Machine-learning estimates, not calculations

Compound & Functional & Ideal work of separation (W$_{sep}$) [J m⁻²] \\
\hline
tetragonal tin dioxide (101)/wurtzite-derived Mg$_{2}$PN$_{3}$(100) stack & estimated r2SCAN+rVV10 & 2.43 \\